ML-r²SCAN+U predicts that a (10$\bar{1}$)-oriented As2 Mn1 Ni1 O6 surface (P2$_{1}$/c) (from the bulk band edges) has a VBM depth below vacuum of 6.09 eV.
ML-r²SCAN+rVV10 gives a (101)-oriented C1 Te1 surface (Pnma) (from the bulk band edges) a VBM depth below vacuum of 5.23 eV.
ML-r²SCAN+U predicts that a (100)-oriented Cu1 Mg1 O2 surface (C2/m) (from the bulk band edges) has a VBM depth below vacuum of 5.02 eV.
ML-hybrid DFT (HSE06) predicts that the (100) surface of Er3Tl2I11Br8 (I-4) (from the bulk band edges) (remark: 4f levels left out) has a VBM depth below vacuum of 6.81 eV.